{"compound": "orthorhombic MnP2O6", "space_group": "Pnnm, No. 58", "method": "ML-r²SCAN shifted to the HSE06 gap", "efficiency of an ideal solar cell 0.5 μm thick by direct absorption [%]": 0}